Estimates, from a fitted model

Columns: ML-estimated lattice constant c [nm]; ML-estimated heat of formation [eV/atom]
Sr0.92Ba0.08Cu2Sb2 (space group P4/nmm): 1.086 -0.52
FeSn1.94Ga0.06 (space group I4/mcm): 0.664 -0.02
CoAg2SnSe4 (space group I-42m): 1.167 -0.29
Ta10Al3Ge7 (space group P6_3/mcm): 0.740 -0.40
La0.5Sc0.5H4N2 (space group I4_1/amd): 0.942 -0.69
B2PtO4 (space group I-42d): 0.655 -2.0
V0.6Rh0.4Fe0.33Se2 (space group P-3m1): 0.813 -0.63
Ba3In3P5 (space group R-3c): 1.394 -0.9